{"compound": "K3Tl7RhPb7Cl27", "space_group": "Pm", "method": "ML-DFT-HSE06", "estimated E_gap with SO coupling [eV]": 2.58}
{"compound": "Mn2NiP", "space_group": "I-4", "method": "ML-DFT-r2SCAN", "estimated E_gap with SO coupling [eV]": 0.00}
{"compound": "trigonal Y2Ni3PtGa2", "space_group": "P3m1", "method": "ML-DFT-r2SCAN", "estimated E_gap with SO coupling [eV]": 0.00}
{"compound": "triclinic C18H13AuNAs", "space_group": "P-1", "method": "ML-DFT-HSE06", "estimated E_gap with SO coupling [eV]": 4.05}
{"compound": "trigonal Hf2Pd3Pt2Au2", "space_group": "P-3m1", "method": "ML-DFT-r2SCAN", "estimated E_gap with SO coupling [eV]": 0.00}
{"compound": "rhombohedral InGaSbP", "space_group": "R3m", "method": "ML-DFT-HSE06", "estimated E_gap with SO coupling [eV]": 0.06}
{"compound": "Ba2Rh4BiZr3", "space_group": "P-4m2", "method": "ML-DFT-r2SCAN", "estimated E_gap with SO coupling [eV]": 0.00}
{"compound": "triclinic FeTlAlTe2Se2", "space_group": "P1", "method": "ML-r2SCAN+rVV10", "estimated E_gap with SO coupling [eV]": 0.46}
{"compound": "tetragonal ScAg4", "space_group": "I4/mmm", "method": "ML-DFT-r2SCAN", "estimated E_gap with SO coupling [eV]": 0.00}
{"compound": "tetragonal Y3Sc2Zn3NiAu4", "space_group": "P4/mmm", "method": "ML-DFT-r2SCAN", "estimated E_gap with SO coupling [eV]": 0.00}
{"compound": "Ba2Mg8Ga6Cu2Au3", "space_group": "P-4m2", "method": "ML-DFT-r2SCAN", "estimated E_gap with SO coupling [eV]": 0.00}
{"compound": "TaAl3Ge3Mo2", "space_group": "Pmm2", "method": "ML-DFT-r2SCAN", "estimated E_gap with SO coupling [eV]": 0.00}
{"compound": "rhombohedral LiSc2SbO6", "space_group": "R3", "method": "ML-DFT-HSE06", "estimated E_gap with SO coupling [eV]": 5.70}
{"compound": "orthorhombic AgGeTe2", "space_group": "Pna21", "method": "ML-DFT-HSE06", "estimated E_gap with SO coupling [eV]": 0.23}
{"compound": "monoclinic Na3Sn4Ge2N9", "space_group": "P2/m", "method": "ML-HSE06+D3", "estimated E_gap with SO coupling [eV]": 2.54}
{"compound": "monoclinic NaWSi2", "space_group": "P21/m", "method": "ML-DFT-r2SCAN", "estimated E_gap with SO coupling [eV]": 0.00}